Learned estimates of DFT results (not calculations).

ML-r²SCAN on a learned potential's paths predicts that Ge vacancy diffusion in MnGe2 in Cmcm, No. 63 (path: the easiest) has a migration energy of 0.32 eV.
ML-r²SCAN predicts that Sr2Pt2Zn in C2/c has a Drude plasma energy ħΩ_p of 2.93 eV.